Properties predicted by machine learning for known or invented materials (not calculations)

[ML-DD-RSH-CAM with spin-orbit coupling] CaSiTeO6 (space group Pca21): predicted energy gap = 6.93 eV
[ML-HSE06] rhombohedral MgNb2O3(AsO4)2 (space group R-3c): predicted energy gap = 4.23 eV
[ML-HSE06] triclinic Sc31RhTe16S32 (space group P-1): predicted energy gap = 1.35 eV
[ML-HSE06] rhombohedral CsSbPd2F12 (space group R-3): predicted energy gap = 3.14 eV
[ML-HSE06] triclinic ordered Hg0.5Zn0.5CaO2 (space group P1): predicted energy gap = 2.72 eV
[ML-HSE06] tetragonal HRuF4 (space group P42/mnm): predicted energy gap = 2.51 eV
[ML-HSE06] monoclinic SrPt3Ga6 (space group P21/m): predicted energy gap = 0.00 eV
[ML-HSE06] Au2PbO2 (space group Pbcm): predicted energy gap = 1.64 eV
[ML-HSE06] orthorhombic Zn3ZrS5 (space group Pmma): predicted energy gap = 1.42 eV
[ML-HSE06] Na2ZrS3 (space group C2/c): predicted energy gap = 2.66 eV
[ML-HSE06] LaCu16Be7InGe7Se32 (space group P-42m): predicted energy gap = 0.92 eV
[an ML model of an optimally tuned hybrid with spin-orbit coupling] trigonal Li4Rb2MgV2SeO8 (space group P-3m1): predicted energy gap = 4.85 eV
[ML-HSE06] triclinic C8H11N3O6S (space group P-1): predicted energy gap = 3.97 eV
[ML-HSE06] monoclinic (NH4)2PdCl6 (space group P21/c): predicted energy gap = 2.22 eV
[ML-HSE06+D3] trigonal PbSi2Se6 (space group P-31m): predicted energy gap = 0.19 eV
[ML-HSE06] hexagonal Mg3Te2Se (space group P63cm): predicted energy gap = 3.22 eV